# ML estimates for known or invented materials (not calculations)

Formula & Symmetry & System & Theory & Remark & Result \\
\hline
amorphous Y$_{0.6}$Ti$_{0.4}$O$_{1.24}$N$_{0.31}$/4H-SiC heterojunction & - & - & ML-r2SCAN with hybrid band edges & a learned potential made the glass; this method failed a lab check & conduction band offset (insulator minus the semiconductor) -0.33 eV \\
Ag$_{4}$Se$_{3}$Tl(001) & P4/mmm, No. 123 & - & ML-PBEsol & - & E$_{surf}$ 0.21 J m⁻² \\
LaPd$_{3}$Sb$_{2}$ & C2/m, No. 12 & neutral V$_{Pd}$ center, Pd-rich & ML-r2SCAN & - & formation energy 0.78 eV \\
a-MgO$_{0.45}$N$_{0.37}$ & - & - & ML-r2SCAN & a learned potential made the glass & static dielectric constant ε$_{0}$ 11.5 \\
a-SnO$_{2}$–In$_{2}$O$_{3}$–MgO–Bi$_{2}$O$_{3}$ (52.1 mol% SnO$_{2}$, 17 mol% In$_{2}$O$_{3}$, 26.7 mol% MgO, 4.2 mol% Bi$_{2}$O$_{3}$) & - & - & ML-r2SCAN & a learned potential made the glass & static dielectric constant ε$_{0}$ 15.3 \\
LaGaO$_{3}$/La$_{0.5}$Bi$_{0.5}$Al$_{0.25}$Sc$_{0.75}$O$_{3}$ heterojunction, coherently strained to (001)-oriented NaTaO$_{3}$ & - & - & an ML model of a dielectric-dependent hybrid + SOC & this method failed a lab check & conduction band offset (second layer relative to the first layer) -1.16 eV \\
film of VH$_{2}$ on InP (100) & - & - & ML-r2SCAN with HSE06 band edges & this method failed a lab check & n-type barrier height 0.20 eV \\
Sr2Cu2ThTe5 & Pmmm & - & ML-r2SCAN+rVV10 & - & isotope-pure κ$_{ph}$ at room temperature, averaged over directions (BTE, r2SCAN) 1.10 W/m·K \\
Nb$_{6}$PtSb(111) & Pm$\bar{3}$, No. 200 & - & ML-r2SCAN & - & electron work function 3.80 eV \\
Zn (0001)/LiYF$_{4}$ (112) & - & - & ML-r2SCAN+rVV10 with HSE06 band edges & - & n-type barrier height 3.82 eV \\
InRh$_{2}$Si(201) & Pnma, No. 62 & - & ML-r2SCAN & - & E$_{surf}$ 1.40 J m⁻² \\
cubic PdAs$_{2}$ (111) on a hexagonal CuAlO$_{2}$ (11$\bar{2}$0) substrate & - & - & ML-r2SCAN+rVV10 with HSE06 band edges & this method failed a lab check & n-type barrier height 1.92 eV \\
Al$_{3}$Cd$_{4}$Sb$_{3}$SeTe$_{6}$ & R3m, No. 160 & - & ML-r2SCAN+rVV10 & - & electron effective mass m* 0.194 m0 \\
C$_{3}$Pd$_{2}$V$_{4}$ & C2/m, No. 12 & - & ML-r2SCAN & - & compression modulus 222 GPa \\
face-centered cubic gold & - & dilute Ag impurity & ML-r2SCAN & - & solution energy E$_{sol}$ (elemental solute reference) -0.20 eV \\
CdHg$_{16}$Te$_{32}$Zn$_{15}$ & I$\bar{4}$m2, No. 119 & - & ML-HSEsol & - & estimated energy gap 0.94 eV \\